ML-DFT (r2SCAN) gives trigonal AlCaGa2N3O (P3m1) a hole effective mass of 1.6 m_e.
ML-r2SCAN+rVV10 predicts that a neutral Bi vacancy in BiAsS3 (Pnma) (Bi-rich) has a formation energy of 2.6 eV.
ML-RPBE predicts that rhombohedral Ag3Ca4Ge(0001) (R-3m) has an adsorption energy of atomic oxygen at the GGA-RPBE level of -1.7 eV.
ML-r2SCAN on a learned potential's paths gives interstitial Ga diffusion in orthorhombic AlGa3Sr4 (Pmm2) (path: the easiest) a migration barrier of 0.6 eV.
ML-DFT (r2SCAN) gives tetragonal AgCu2Mg(110) (P4mm) a surface energy γ of 1.1 J/m².
ML-DFT (r2SCAN) gives bismuth dissolved at low concentration in tetragonal aluminium (I4/mmm) an enthalpy of solution from the pure element of 1.8 eV.
ML-DD-RSH-CAM predicts that F on O's site in Rh2O3 (Pbcn) (remark: further charges may be stable) has a transition level ε(0/1+) measured from the VBM of 2.0 eV.
ML-hybrid DFT (HSE06) gives orthorhombic barium gallate (Pna21) an ε_inf of 3.1.
ML-DFT (r2SCAN) gives hexagonal CuDy2Ga3(11-23) (P63/mmc) a surface energy γ of 1.3 J/m².
ML-DFT (r2SCAN) gives monoclinic AgGaHgSb2Se5 (P21/m) a r2SCAN high-frequency relative permittivity of 11.
ML-DFT (r2SCAN) gives Ta4W2Al3C3 (C2/c) a ΔEf of -0.4 eV/atom.
ML-DFT (r2SCAN) gives W3Ga2Si4 (I4/mmm) a bare plasma frequency ωpl of 3.2 eV.
ML-r2SCAN+rVV10 gives glassy B17Se83 (remark: a learned potential made the glass) an E-modulus of 14 GPa.
ML-DFT (r2SCAN) predicts that amorphous Co64B12Nb16Ta8 (remark: a learned potential made the glass) has a density ρ of 9.7 g/cm3.
ML-DFT (r2SCAN) predicts that monoclinic C2CsF8K(011) (P21/m) has a surface energy γ of 0.1 J/m².
ML-DFT (r2SCAN) predicts that Cu20Si2Ge3Pd2Au3 (Imma) has an estimated VBM–CBM gap of 0.0 eV.
ML-hybrid DFT (HSE06) predicts that CaV2O6 (P-42c) has an estimated VBM–CBM gap of 4.1 eV.
ML-hybrid DFT (HSE06) predicts that V_Na in triclinic Bi7Na15Nd12O36 (P1) (remark: further charges may be stable; 4f levels left out) has a transition level ε(1−/0) measured from the VBM of 0.4 eV.
ML-DFT (r2SCAN) gives Ti3V3Au2 (R32) a rigidity modulus of 84 GPa.
ML-r2SCAN+rVV10 predicts that GaS monolayer supported on Al (110) has a work of adhesion W_adh for rigid separation of 0.3 J/m².
ML-DFT-PBEsol predicts that tetragonal CaCuSi3(100) (I4mm) has a surface energy γ of 0.9 J/m².
ML-DFT (r2SCAN) predicts that K6Li2Nb8Ga2O27 (P4mm) has an electron effective mass of 0.5 m_e.
ML-DFT (r2SCAN) gives glassy 36GeO2–29.2WO3–12.4In2O3–22.5ZnO (mol%) (remark: a learned potential made the glass) a zero-frequency dielectric constant of 11.
ML-r2SCAN+rVV10 with HSE06 band edges predicts that the Au (001)/LiGaO2 (010) (β-NaFeO2 type) interface has an n-type Schottky barrier height of 2.2 eV.
ML-hybrid DFT (HSE06) gives Nd on Sr's site in SrMgF4 (Cmc21) (remark: further charges may be stable; 4f levels left out) a transition level ε(0/1+) measured from the VBM of 8.4 eV.
ML-DFT (r2SCAN) predicts that tetragonal Al4Au2NaTa (P4/mmm) has a rigidity modulus of 45 GPa.
ML-r2SCAN+U gives triclinic Cu4Fe2O5 (P-1) (remark: without LO-TO splitting) a highest-frequency Γ mode without LO–TO splitting of 682 1/cm.
ML-DFT (r2SCAN) gives zirconium dissolved at low concentration in bct indium metal an enthalpy of solution from the pure element of -0.5 eV.
ML-DFT (r2SCAN) predicts that orthorhombic Ge6K2O15Ti (I212121) has a hole effective mass of 8 m_e.
ML-r2SCAN+rVV10 with HSE06 band edges predicts that a monoclinic Mg3P2O8 (011)/rhombohedral Al2O3 (01-12) junction has a VBO (Mg3P2O8 relative to Al2O3) of -0.3 eV.
ML-r2SCANh gives In2MoSe6 (P321) an ε_inf of 11.
ML-r2SCAN+U predicts that rhombohedral F6MnRb4 (R-3c) has a K0 of 33 GPa.